# Machine-learning estimates for materials that may not exist

Cu4 Nb1 Rh5 (Pmm2) by ML-DFT (r2SCAN) → Pugh ratio (K/G) 2.91
B3 Ba2 Be7 Ge2 Sn1 (I4mm) by ML-DFT (r2SCAN) → Pugh ratio (K/G) 1.231